The following values are all machine-learning estimates of the named functional's results, rather than calculations or measurements. Some random noise has been added.

ML-predicted HSE06 stepwise interstitial binding energy for an extra H atom between lattice sites trapped by the In3V cluster in germanium (remark: all defects neutral): 2.0 eV.
Property: pair binding energy (neutral charge states, negative if unbound); system: the Be-on-Si substitution and the Ni interstitial in adjacent positions in the silicon lattice; ML-predicted HSE06 value: about 1.8 eV.
With exchange and correlation described by ML-predicted HSE06, the pair binding energy (energy of the isolated neutral defects minus that of the neutral pair) for one Ag atom in an interstitial position and Sb on a host lattice site side by side in Ge (Fd-3m) is 0.3 eV.
For a single Co atom replacing Si and Ta on the Ge sublattice in adjacent positions in the SiGe lattice, ML-predicted HSE06 gives the binding energy (cost of moving the two defects far apart, all species neutral) as about 2.3 eV.
The ML-predicted HSE06 data give the pair stabilization energy (energy saved by combining two neutral defects into a neutral complex) for SiGe containing the Bi-on-Si substitution and an extra Hf atom between lattice sites as nearest neighbours as 0.43 eV.
Here the capture energy (drop in energy on adding one neutral interstitial to the neutral cluster) for the Fe_i defect trapped by the vacancy-dopant cluster TeV in germanium is given by ML-predicted HSE06 as 2.8 eV.
